Recall that the ML-estimated hardness of Pt5.59Rh0.41 (space group Fm-3m) is 1.19 GPa.